CuZn (110)/CeO2 (110) (fluorite structure) stack by ML-r2SCAN+rVV10 (remark: this method failed a lab check) => work of interfacial separation per unit area 1.2 J m⁻²
CuAu (101)/Ti-terminated Ti3SiC2 (0001) (312 MAX structure) stack by ML-r2SCAN+rVV10 (remark: this method failed a lab check) => work of interfacial separation per unit area 4.2 J m⁻²